H in the Ni matrix (T = 500 K) by ML-r²SCAN -> Gibbs energy of GB segregation -0.29 eV